compound, symmetry, case, theory, remark, result
(010)-oriented PtLaRh surface, No. 62, -, ML-r2SCAN+rVV10, -, workfunction 3.5 eV
"In0.625Ga0.375P0.1875Sb0.8125/In0.25Al0.75As0.1875Sb0.8125, coherently strained to (110)-oriented In0.125Al0.875Sb", -, -, ML-HSE06 + SOC, this method failed a lab check, conduction band discontinuity ΔEc (positive if higher in the second layer) 0.8 eV
amorphous Ga14Ge21S26Se39, -, -, ML-r2SCAN, a learned potential made the glass, static dielectric constant ε0 10
"Cmcm SnSe(010) on I4/mmm Ba2ZrS4(001), fit 2", -, -, ML-r2SCAN+rVV10 with HSE06 band edges, -, valence band discontinuity ΔEv (positive if higher in the film) 1.3 eV
Ir, Fm-3m, dilute Ga solute, ML-r2SCAN, -, enthalpy of solution from the pure element -0.5 eV
"(Pb,Sc)Ox-inserted amorphous SiO2/HfO2 (inserted cations: 75% Pb, 25% Sc)", -, -, ML-r2SCAN, a learned potential made the glass; this method failed a lab check; the HfO2 is largely crystalline, threshold voltage shift -0.76 V
bismuth in molybdenum at 850 K, -, -, ML-r2SCAN, -, Gibbs free energy of grain boundary segregation -1.6 eV
(001)-oriented Sn2CaTe3 surface, No. 139, from the bulk band edges, ML-r2SCAN+rVV10, -, E_vac − E_VBM 4.1 eV